Surrogate-model predictions for known or invented materials (not first-principles results)

At the ML-r²SCAN level, Tl3Cu2Pb4O6 (space group Pbcm) shows an effective mass of electrons along the crystallographic c axis of 0.42 m0. At the ML-r2SCAN+rVV10 level, NaSi3SbCl8F6 (space group Cc) shows an effective mass of electrons along the crystallographic c axis of 5.1 m0. At the ML-r2SCAN+U level, CaFeGeO4 (space group Imma) shows an effective mass of electrons along the crystallographic c axis of 0.41 m0. At the ML-r²SCAN level, Sc3GaSi2Ag4Ge6O24 (space group P-1) shows an effective mass of electrons along the crystallographic c axis of 0.46 m0. At the ML-r2SCAN+rVV10 level, Rb2PtCl3F (space group Amm2) shows an effective mass of electrons along the crystallographic c axis of 1.06 m0. At the ML-r²SCAN level, Na3In3TeS8 (space group Pnma) shows an effective mass of electrons along the crystallographic c axis of 0.85 m0. According to ML-r2SCAN+U, BiCrGeO5 (space group P-1) has an effective mass of electrons along the crystallographic c axis of 0.78 m0. According to ML-r2SCAN+rVV10, CsKCa2Cl6 (space group R3) has an effective mass of electrons along the crystallographic c axis of 0.47 m0.